Estimates from a network trained on simulations for real and hypothetical materials (not calculations).

Calculations on the Al0.5Ga0.5As0.25Sb0.75/GaSb heterojunction (substrate: GaSb(001)) with ML-HSE06 + SOC (remark: this method failed a lab check) yield a ΔE_c (GaSb relative to Al0.5Ga0.5As0.25Sb0.75) of -0.2 eV.
With ML-r2SCAN, we obtain for triclinic Sr2B10O17 (P-1) a static ε_r of 5.8.